Estimates for ideal, clean interfaces

ML-estimated r2SCAN+rVV10 run on hexagonal Co(10-10)/C49 ZrSi2(021) interface finished: W_sep = 3.62 J m-2
ML-estimated r2SCAN+rVV10 run on P21212 Pd7Se4(110) on P63mc GaN(10-10) (remark: this method failed a lab check: work of separation) finished: W_sep = 1.68 J m-2
ML-estimated r2SCAN+rVV10 run on L12 VIr3(110)/L12 NbRh3(100) interface finished: W_sep = 5.86 J m-2
ML-estimated r2SCAN+rVV10 run on Pm-3m HoTl(110) on I4/mcm Hf2Ge(112) finished: W_sep = 2.7 J m-2
ML-estimated r2SCAN+rVV10 run on C2/m Ni3Sn4(001) on Pm-3m SrMg(110) finished: W_sep = 1.8 J m-2
ML-estimated r2SCAN+rVV10 run on P63/mmc Cd(10-10) on Fm-3m Au(111) finished: W_sep = 1.93 J m-2
ML-estimated r2SCAN+rVV10 run on TaN(10-10) (P-62m)/orthorhombic Pt3Ge2(101) interface finished: W_sep = 3.1 J m-2
ML-estimated r2SCAN+rVV10 run on CaCu5-type ThIr5(10-10)/ε-GaSe(0001) interface (remark: this method failed a lab check: work of separation) finished: W_sep = 1.31 J m-2
ML-estimated r2SCAN+rVV10 run on MoSi2-type TaNi2(001)/fcc Cu(111) interface finished: W_sep = 3.83 J m-2
ML-estimated r2SCAN+rVV10 run on CsCl-type NdCd(110)/rhombohedral Al2O3(01-12) interface (remark: this method failed a lab check: work of separation) finished: W_sep = 1.42 J m-2
ML-estimated r2SCAN+rVV10 run on hexagonal ZrB2(10-11)/TiO2(110) (P42/mnm) interface (remark: this method failed a lab check: work of separation) finished: W_sep = 1.55 J m-2
ML-estimated r2SCAN+rVV10 run on P63/mmc Re(10-10) on C2/m Sr2Ru3O10(100) finished: W_sep = 2.52 J m-2
ML-estimated r2SCAN+rVV10 run on tetragonal Zr5Te4(100)/cubic AlP(110) interface (remark: this method failed a lab check: work of separation) finished: W_sep = 1 J m-2
ML-estimated r2SCAN+rVV10 run on α2-Ti3Al(0001)/bcc V(110) interface finished: W_sep = 4.75 J m-2
ML-estimated r2SCAN+rVV10 run on rock-salt InTe(111)/fcc Au(100) interface finished: W_sep = 1.69 J m-2
ML-estimated r2SCAN+rVV10 run on marcasite-type NiSb2(010)/cubic BaF2(110) interface (remark: this method failed a lab check: work of separation) finished: W_sep = 0.23 J m-2
ML-estimated r2SCAN+rVV10 run on Fm-3m Rh(111) on C2/m ZnV2O6(001) (remark: this method failed a lab check: work of separation) finished: W_sep = 1.31 J m-2
ML-estimated r2SCAN+rVV10 run on CsCl-type TmTl(111)/hexagonal ZrB2(10-11) interface finished: W_sep = 2.51 J m-2
ML-estimated r2SCAN+rVV10 run on Pbam Y4C5(010) on P-3m1 Ni2In3(10-10) finished: W_sep = 2.14 J m-2
ML-estimated r2SCAN+rVV10 run on orthorhombic perovskite NaMgF3(010)/cubic CaO(100) interface finished: W_sep = 0.7 J m-2
ML-estimated r2SCAN+rVV10 run on Pbcn V2C(111) on F-43m InAs(110) (remark: this method failed a lab check: work of separation) finished: W_sep = 2.51 J m-2
ML-estimated r2SCAN+rVV10 run on tetragonal HfH2(112)/hexagonal WSe2(0001) interface (remark: this method failed a lab check: work of separation) finished: W_sep = 0.96 J m-2
ML-estimated r2SCAN+rVV10 run on P-3m1 TiSe2(0001) on Fm-3m LiI(111) (remark: this method failed a lab check: work of separation) finished: W_sep = 0.28 J m-2
ML-estimated r2SCAN+rVV10 run on MAX-phase Ti2AlN(0001)/cubic LaRh2(111) interface finished: W_sep = 3.15 J m-2